# Approximate values from a learned model for materials that may not exist (not calculations)

With ML-r2SCAN+U+rVV10, we obtain for VK2RbI5 (space group Immm, No. 71) an effective mass of holes of 8 mₑ.
Calculations on Al on the Si site in Li2AsSiS4 (space group Pmn21, No. 31) with ML-r2SCAN with HSE06 band edges (remark: further charges may be stable) yield a trap level Et − Ev (0/1-) of 0.6 eV.
With ML-r2SCAN+rVV10, we obtain for Ba33Sb15S52 glass (at.%) (remark: a learned potential made the glass) a mass density (ρ) of 4.7 g/cm3.
Calculations on the Ga0.625In0.375P/Al0.5Ga0.5As0.8125Sb0.1875 interface grown on GaAs(001) with ML-HSE06+SOC (remark: this method failed a lab check) yield a ΔEc (Al0.5Ga0.5As0.8125Sb0.1875 relative to In0.375Ga0.625P) of 0.1 eV.
With ML-hybrid DFT (HSE06), we obtain for a TcMg3H7(0001) slab (space group P63/mmc, No. 194) (from the bulk band edges) an E_vac − E_VBM of 5.3 eV.
With ML-r2SCAN+rVV10, we obtain for amorphous Sn61Sb26Zn13 oxide (remark: a learned potential made the glass) a modulus of elasticity of 117 GPa.
Calculations on Pd3ZrO6 (space group Cmmm, No. 65) with ML-DFT (r2SCAN) yield a predicted VBM–CBM gap of 0.0 eV.
Calculations on the Ga0.4375Al0.5625P/GaSb0.25As0.75 interface grown on GaAs(001) with ML-HSE06+SOC (remark: this method failed a lab check) yield a ΔEv (Al0.5625Ga0.4375P relative to GaAs0.75Sb0.25) of -1.0 eV.
With ML-DFT (r2SCAN), we obtain for GeO2–BaO–B2O3 glass (87.8 mol% GeO2, 10.2 mol% BaO, 2 mol% B2O3) (remark: a learned potential made the glass) a dielectric constant κ (static) of 7.4.
Calculations on the InAs/Ga0.8125Al0.1875As interface grown on GaSb(001) with ML-HSE06+SOC (remark: this method failed a lab check) yield a ΔEc (Al0.1875Ga0.8125As relative to InAs) of 0.3 eV.
With ML-r2SCAN+rVV10, we obtain for the tetragonal PdHg(110)/orthorhombic Sr2SnS4(010) interface (remark: this method failed a lab check) a separation work of 0.7 J/m^2.
Calculations on Ge29Te26Se45 glass (at.%) with ML-DFT (r2SCAN) (remark: a learned potential made the glass) yield a dielectric constant κ (static) of 12.
Calculations on Nb migration by the vacancy mechanism in Nb2SnC (space group P63/mmc) (path: the easiest) with ML-r2SCAN on a learned potential's paths yield a migration energy of 3.1 eV.
With ML-hybrid DFT (HSE06), we obtain for an AgGdCaF6(12-31) slab (space group P-6, No. 174) (from the bulk band edges) an E_vac − E_VBM of 7.8 eV.
With ML-DFT (r2SCAN), we obtain for Ag3MgY4 (space group P-62m, No. 189) (remark: without LO-TO splitting) a highest-frequency Γ mode without LO–TO splitting of 207 1/cm.
With ML-DFT (r2SCAN), we obtain for Au4Mg2Sr (space group I4/mmm, No. 139) an ωp of 5.1 eV.
With ML-DFT (r2SCAN), we obtain for CdCaSr6O8 (space group Imm2, No. 44) a static k value of 18.
Calculations on the P_Li–Li_P double antisite in CaLiP (space group F-43m, No. 216) (charge: 0) with ML-DFT (r2SCAN) yield a ΔE for site exchange of a nearby atom pair of 4.2 eV.
With ML-HSE06 on a learned potential's paths, we obtain for La migration by the vacancy mechanism in La2W2S9 (space group P-1) (charge: 3, path: the easiest) a migration energy of 1.5 eV.
With ML-r2SCAN+D3, we obtain for amorphous Ge32Si16Ga13S39 (remark: a learned potential made the glass) a formation energy of -0.3 eV/atom.
Calculations on PtCrTi (space group I4/mmm, No. 139) with ML-DFT (PBEsol) yield a bulk modulus B0 of 221 GPa.
Calculations on Al(111) on LiF(001) (rock salt structure) with ML-r2SCAN+rVV10 with HSE06 band edges yield a Schottky barrier Φn of 5.1 eV.
Calculations on the KTaO3/BaSn0.25Hf0.75O3 interface grown on KTaO3(001) with an ML model of a dielectric-dependent hybrid+SOC (remark: this method failed a lab check) yield a ΔEv (KTaO3 relative to BaHf0.75Sn0.25O3) of 0.1 eV.
Calculations on a Pt2Ca(110) slab (space group Fd-3m, No. 227) with ML-DFT (PBEsol) yield an electron work function of 4.0 eV.